Ga2SiS5 [Pnnm], (110) surface plane | an ML model of the study of adsorption in HSE06+D4 (starting from r²SCAN's structures) | energy of adsorption of hydrogen from D4-corrected HSE06: 1.21 eV
TiNb2VGa2C2 [P-4m2] | ML-DFT-r2SCAN | plasma frequency ωp: 3.01 eV
Ag2S [P43212], v_{Ag} | ML-r²SCAN with HSE06 band edges (remark: further charges may be stable) | trap level Et − Ev (-/0): 0.03 eV
a-SiO2/a-HfO2 (Nb oxide layer) | ML-DFT-r2SCAN (remark: a learned potential made the glass; this method failed a lab check; the HfO2 is largely crystalline) | threshold-voltage change (ΔVTH): -0.238 V